Machine-learning estimates for possibly hypothetical materials

When melt-quenched amorphous Si-Ti-La-O (cation ratio Si:Ti:La = 81:12:7) is calculated with ML-r²SCAN (remark: a learned potential made the glass), the dielectric constant κ (static) is 5.56.

When Mn$_3$W(PO$_4$)$_6$ (P1, No. 1) is calculated with ML-HSE06, the predicted bandgap energy is 1.12 eV.

We ran ML-r2SCAN+rVV10 on melt-quenched amorphous yttrium zirconium aluminum oxide (Y$_{0.67}$Zr$_{0.27}$Al$_{0.06}$O$_{1.635}$) (remark: a learned potential made the glass) and found that its formation energy is -3.76 eV per atom.

When K0.5Ag0.5TaO3/PbZrO3 on GdScO3(001) is calculated with an ML model of a dielectric-dependent hybrid + SOC (remark: this method failed a lab check), the valence band offset ΔE$_v$ (positive if lower in PbZrO$_3$) is -0.68 eV.

When the (010) surface of BaLaON (Pmc21) is calculated with ML-r²SCAN, the ionization potential (IP) is 2.07 eV.

We ran ML-r2SCAN+rVV10 on F-43m TiPtGe(110) on Fm-3m TaC(100) (remark: this method failed a lab check) and found that its work of separation is 2.55 J/m^2.

When melt-quenched amorphous silicon magnesium aluminum oxide (Si$_{0.64}$Mg$_{0.27}$Al$_{0.09}$O$_{1.685}$) is calculated with ML-r²SCAN (remark: a learned potential made the glass), the formation energy is -2.93 eV per atom.

When Pm-3m ThTe(100) on F-43m InP(110) is calculated with ML-r2SCAN+rVV10 with HSE06 band edges (remark: this method failed a lab check), the barrier height Φ$_{Bn}$ is 0.29 eV.

We ran ML-r2SCAN+rVV10 on ThZnCsPS2 (Cmcm) and found that its G-modulus is 20.0 GPa.

When C on As's site in Mg2Si2AsP3 (C2) is calculated with ML-HSE06 (remark: further charges may be stable), the ε(0/-) − E$_v$ is 0.23 eV.

When melt-quenched amorphous SiMgON (27.7 at.% Si, 11.9 at.% Mg, 47.2 at.% O and 13.3 at.% N) is calculated with ML-r²SCAN (remark: a learned potential made the glass), the formation energy is -2.45 eV per atom.

We ran ML-r2SCAN with HSE06 band edges on a film of LaZn on InAs(001) (remark: this method failed a lab check) and found that its barrier height Φ$_{Bn}$ is -0.70 eV.

When CaY$_9$ScTe$_3$As$_7$ (C2/m, No. 12) is calculated with ML-HSE06, the predicted bandgap energy is 0.00 eV.

When Pt$_6$CaZn$_3$ (P2$_1$/m, No. 11) is calculated with ML-r²SCAN, the predicted bandgap energy is 0.00 eV.

We ran ML-DD-RSH-CAM on S on Hg's site in HgCd3S4 (P-4m2) (remark: further charges may be stable) and found that its ε(+/0) − E$_v$ is 0.96 eV.

When Th$_2$Hf$_6$H (Fm$\bar{3}$m, No. 225) is calculated with ML-r²SCAN, the G-modulus is 41.5 GPa.